Estimates, from a fitted model

# ML-estimated formation enthalpy [eV/atom]; ML-estimated maximum zone-centre phonon frequency [cm⁻¹]; ML-estimated Debye temperature [K]; ML-estimated mean atomic volume [Å³]; ML-estimated Young modulus [GPa]
SeF4 (selenium(IV) fluoride) is -1.7, 760, 184, 15.7, 18
RbBBr4 (Cmcm, No. 63) is -1.2, 630, 115, 33, 11
VZn6 is -0.06, 280, 335, 15.0, 130
CsNdF4 is -3.9, 390, 243, 18.6, 51
Ge2Pd is -0.34, 220, 257, 17.0, 100
ErBrO is -3.3, 520, 230, 20, 67
I2O7 is -0.14, 910, 275, 14.4, 58
LuC2Cl7 is -1.1, 960, 155, 27, 14
MnAl15W9 is -0.16, 420, 390, 15.1, 230
MnB2O4 is -2.6, 1200, 759, 9.0, 220
Hf2Ir7 is -0.78, 180, 367, 15.1, 460
SnN is 0.06, 550, 348, 15.4, 160
Co10Ge3S16 is -0.53, 410, 399, 16.0, 130
SrRh2SO7 is -1.7, 1100, 356, 13.1, 90
Y2Cu is -0.19, 160, 222, 25, 48
BeAl2Fe6Te3O19 is -1.9, 900, 438, 12.1, 120